Task: estimate the ML-HSE06+D3 result for Cr2 H2 Nd2 O13 Ru2 Sr3 (P2₁) (remark: without LO-TO splitting).
Answer: highest zone-center phonon 2207 cm-1

Task: estimate the ML-HSE06 with spin–orbit coupling result for an Al₀.₈₇₅Ga₀.₁₂₅As₀.₁₈₇₅Sb₀.₈₁₂₅/In₀.₀₆₂₅Al₀.₅₆₂₅Ga₀.₃₇₅As₀.₄₃₇₅Sb₀.₅₆₂₅ heterostructure grown on InAs(001) (remark: this method failed a lab check).
Answer: electron barrier from the first layer into the second -0.2 eV

Q: What does ML-r²SCAN+rVV10 with HSE06 band edges give for monoclinic Nb₂O₅ (100) covered by monoclinic CuAl (001) (remark: this method failed a lab check)?
A: The electron barrier is 0.2 eV.

Task: estimate the ML-DFT (r2SCAN) result for Th3Al2C (I4/mmm).
Answer: shear modulus 42 GPa